* Mg$_3$(AlO$_3$)$_2$ (No. 167): ML-r2SCAN shifted to the HSE06 gap 589 nm birefringence 0.021
* Na$_4$Mn$_7$(TaO$_4$)$_6$ (No. 8): ML-r2SCAN+U shifted to the HSE06 gap 589 nm birefringence 0.04
* K$_3$Mo$_2$W$_5$Cl$_{12}$O$_9$ (No. 6): ML-r2SCAN+U+rVV10 shifted to the HSE06 gap 589 nm birefringence 0.4
* Ba$_2$MnF$_6$ (No. 139): ML-r2SCAN+U shifted to the HSE06 gap 589 nm birefringence 0.007
* CsAg$_2$As (No. 59): ML-r2SCAN shifted to the HSE06 gap 589 nm birefringence 1.1
* MgLa2O4 (P21/c): ML-r2SCAN shifted to the HSE06 gap 589 nm birefringence 0.04
* Y$_2$Ge$_3$N$_6$ (No. 12): an ML model of an independent-particle absorption spectrum (r2SCAN, shifted to HSE06's gap) 589 nm birefringence 0.08
* Cr$_2$O$_2$ICl (No. 25): ML-r2SCAN+rVV10 shifted to the HSE06 gap 589 nm birefringence 0.4
* CaZrBr$_6$ (No. 162): ML-r2SCAN+rVV10 shifted to the HSE06 gap 589 nm birefringence 0.06
* Na4YRh3O8 (R-3m): ML-r2SCAN shifted to the HSE06 gap 589 nm birefringence 0.3
* Ba$_3$Al$_3$P$_5$ (No. 167): ML-r2SCAN+rVV10 shifted to the HSE06 gap 589 nm birefringence 0.11
* K$_4$MgP$_2$ (No. 166): ML-r2SCAN+rVV10 shifted to the HSE06 gap 589 nm birefringence 0.3